Properties predicted by machine learning for possibly hypothetical materials:

| crystal | space group | theory | unscreened plasma energy of free electrons [eV] |
|---|---|---|---|
| Bi5Ge4Pd5Zn6 | P6_3/mmc, #194 | ML-r2SCAN | 4.0 |
| La12Ni5Sn | Immm | ML-r2SCAN | 2.0 |
| GeRh2RuSr | P4/nmm, #129 | ML-r2SCAN | 3.4 |
| HfFeSi3 | Amm2 | ML-r2SCAN | 3.0 |
| Pt5SnBi | P4/mmm | ML-r2SCAN | 3.9 |
| Mg6CoAu5 | Cmmm | ML-r2SCAN | 6.4 |
| C2Mo2Ti | R-3m, #166 | ML-r2SCAN | 5.0 |
| Y3Ta12Ni16Ru8 | P3m1 | ML-r2SCAN | 1.9 |
| Al15Ca4Ge6Zr8 | P2/m, #10 | ML-r2SCAN | 2.4 |
| AgIrRu2 | P4/mmm, #123 | ML-r2SCAN | 6.5 |
| Sc2FeAl3 | R-3m | ML-r2SCAN | 4.3 |
| IrMg2Ga | P63/mmc | ML-r2SCAN | 5.2 |
| Nb2OsSi2 | C2/m, #12 | ML-r2SCAN | 2.4 |
| Sc2GeIn3 | Pmm2 | ML-r2SCAN | 4.0 |
| Ag4FeRu2SnSr8 | P4/mmm, #123 | ML-r2SCAN | 2.8 |
| Hf2Ir3Zr | P6_422, #181 | ML-r2SCAN | 3.2 |
| Al4Ga3Zn2Zr | R3m, #160 | ML-r2SCAN | 5.2 |
| NiRuTaTi | Fmmm, #69 | ML-r2SCAN | 4.0 |
| AlCoMgRu | F-43m, #216 | ML-r2SCAN | 4.9 |
| Au6Ga16Pt2ScY5 | Amm2, #38 | ML-r2SCAN | 3.9 |
| LaAuGa3 | I-4m2 | ML-r2SCAN | 4.6 |
| Co21Cu7GaGe3Zr32 | P-6m2, #187 | ML-r2SCAN | 1.9 |
| WZr | P4/nmm, #129 | ML-r2SCAN | 5.4 |
| Ta2Be3Ge | P63/mmc | ML-r2SCAN | 2.8 |